copper containing dissolved rhodium at 900 kelvin
functional: ML-DFT (r2SCAN)
free energy of segregation to grain boundaries: -0.13 eV

amorphous Fe65Ti35 oxide
functional: ML-r2SCAN+rVV10
remark: a learned potential made the glass
formation energy: -2.56 eV/atom

amorphous Ge₂₉Te₁₃Se₅₈
functional: ML-r2SCAN+D3
remark: a learned potential made the glass
predicted gap without tail states: 1.52 eV

inverse spinel Ga₂NiO₄ [Imma, #74], Niᵢ
functional: ML-hybrid DFT (HSE06)
remark: further charges may be stable
transition level above valence band (+1/0): 2.89 eV

Cu₁₄Al₁₆Mn₇Ta₁₄B [Pmmm, #47]
functional: ML-DFT (r2SCAN)
bulk modulus: 160 GPa

amorphous Ti₀.₇Sr₀.₃O₁.₇–MoTe₂ monolayer interface
functional: ML-r2SCAN with hybrid band edges
remark: a learned potential made the glass; this method failed a lab check
electron barrier: 1.30 eV

BaNbO₃(111) (Pm3̄m) on a TaBO₄(110) (I4₁/amd) substrate
functional: ML-r2SCAN+rVV10 with HSE06 band edges
remark: this method failed a lab check
electron barrier: 0.94 eV

Na2O2·8H2O [C2/c], Na migration by the vacancy mechanism, charge: 2, path: the easiest
functional: ML-r2SCAN on a learned potential's paths
migration barrier: 0.74 eV